AuRu2Y3 (No. 123)
functional: ML-r²SCAN
ω_p: 4.68 eV

PbY6P2Se3 (No. 12)
functional: ML-r²SCAN+rVV10
ω_p: 3.44 eV

Zr3C2Cl2 (No. 194)
functional: ML-r²SCAN
ω_p: 2.50 eV

Au3Pt2La3 (No. 63)
functional: ML-r²SCAN
ω_p: 2.75 eV